Values estimated by a neural network for known or invented materials

Q: What does ML-r²SCAN+rVV10 give for non-crystalline Al$_{0.66}$Hf$_{0.29}$Zr$_{0.05}$O$_{0.87}$N$_{0.53}$ (remark: a learned potential made the glass)?
A: The formation energy per atom (E$_{form}$) is -2.60 eV per atom.

Task: estimate the ML-r²SCAN+rVV10 with HSE06 band edges result for single-layer WSSe (S side down) on an IrTe$_2$ electrode (remark: this method failed a lab check).
Answer: n-type Schottky barrier height 0.85 eV

Q: What does ML-DFT (r2SCAN) give for non-crystalline Nb$_{0.85}$Ca$_{0.15}$O$_{1.83}$N$_{0.3}$ (remark: a learned potential made the glass)?
A: The dielectric constant κ (static) is 25.0.

Task: estimate the ML-DFT (r2SCAN) result for a (10$\bar{1}$)-oriented surface of Zn$_5$OS$_4$ (P$\bar{1}$) (from the bulk band edges).
Answer: ionization potential 6.16 eV

Task: estimate the ML-HSE06 + spin-orbit coupling result for the In$_{0.3125}$Ga$_{0.6875}$As$_{0.5625}$Sb$_{0.4375}$/In$_{0.25}$Al$_{0.375}$Ga$_{0.375}$As heterojunction on InAs(001) (remark: this method failed a lab check).
Answer: band offset VBM(In$_{0.3125}$Ga$_{0.6875}$As$_{0.5625}$Sb$_{0.4375}$) − VBM(In$_{0.25}$Al$_{0.375}$Ga$_{0.375}$As) 0.32 eV

Q: What does ML-DFT (r2SCAN) give for LaSiTe$_3$ (P2$_1$/c)?
A: The isotropic average of the lattice thermal conductivity tensor at 300 K without isotopic disorder (phonon Boltzmann equation, r2SCAN meta-GGA) is 0.81 W/m-K.

Task: estimate the ML-DFT (r2SCAN) result for Ta$_2$HfCr intermetallic (Fm$\bar{3}$m).
Answer: plasma frequency ω$_p$ 5.40 eV

Q: What does ML-r²SCAN+rVV10 give for GeIr$_2$Se$_5$ (P2/m)?
A: The hole effective mass is 0.91 m₀.

Task: estimate the ML-r²SCAN with HSE06 band edges result for the β-Ga$_2$O$_3$(001)–TiRu interface (remark: this method failed a lab check).
Answer: n-type Schottky barrier height -0.06 eV

Q: What does ML-DFT (r2SCAN) give for YGa3O6 (C2/c)?
A: The formation energy is -2.53 eV per atom.

Q: What does ML-hybrid DFT (HSE06) give for NiRu$_2$(PO$_4$)$_3$ (C2)?
A: The high-frequency dielectric constant is 4.63.

Q: What does ML-GW (G₀W₀@r²SCAN) give for KCd$_2$IO$_6$ (R3)?
A: The predicted band gap is 3.50 eV.

Q: What does ML-r²SCAN+rVV10 give for non-crystalline ZnO-GeO$_2$ (molar ratio 84:16) (remark: a learned potential made the glass)?
A: The volumetric mass density is 5.31 g cm⁻³.

Q: What does ML-r²SCAN+rVV10 with HSE06 band edges give for CaAgAs(10$\bar{1}$0) covered by Ba$_2$PCl(10$\bar{1}$4)?
A: The band offset VBM(Ba$_2$PCl) − VBM(CaAgAs) is -1.32 eV.

Task: estimate the ML-r²SCAN+rVV10 with HSE06 band edges result for Fm-3m LaBi(100) on I-42m Zr3GeO8(001) (remark: this method failed a lab check).
Answer: n-type Schottky barrier height 1.16 eV

Task: estimate the ML-r²SCAN with HSE06's shift result for non-crystalline GeO$_2$-B$_2$O$_3$-Al$_2$O$_3$ (molar ratio 87.6:8.4:3.9) (remark: a learned potential made the glass; this method failed a lab check).
Answer: predicted Tauc optical gap 5.07 eV

Q: What does ML-r²SCAN+rVV10 give for the BaO-terminated BaZrO$_3$(001)/Bi(0001) interface (remark: this method failed a lab check)?
A: The reversible work per unit area to separate the interface into two free surfaces is 0.32 J m⁻².

Q: What does ML-DFT (r2SCAN) give for amorphous Si64Sc36 oxide (remark: a learned potential made the glass)?
A: The predicted E$_{gap}$ (incl. tail states) is 4.31 eV.

Task: estimate the ML-DFT (r2SCAN) result for a (10$\bar{4}$)-oriented surface of MnGeOTe (P2$_1$/m).
Answer: ionization potential 4.74 eV

Q: What does ML-DFT (r2SCAN) give for Rb$_2$V$_3$C$_6$N$_{14}$O$_{11}$ (Pca2$_1$)?
A: The formation energy is -0.64 eV per atom.

Task: estimate the ML-r²SCAN+rVV10 result for non-crystalline Se$_{58}$Si$_{21}$Te$_{21}$ (remark: a learned potential made the glass).
Answer: volumetric mass density 4.03 g cm⁻³

Task: estimate the ML-r²SCAN+rVV10 result for non-crystalline Se$_{86}$As$_{11}$Ge$_3$ (remark: a learned potential made the glass).
Answer: formation energy per atom (E$_{form}$) 0.04 eV per atom

Q: What does ML-r²SCAN+rVV10 give for amorphous Sb63S27Te10 (remark: a learned potential made the glass)?
A: The formation energy per atom (E$_{form}$) is -0.02 eV per atom.

Task: estimate the ML-r²SCAN+rVV10 with HSE06 band edges result for single-layer MoSSe (S side down) on a Ru(10$\bar{1}$1) electrode (remark: this method failed a lab check).
Answer: n-type Schottky barrier height 0.74 eV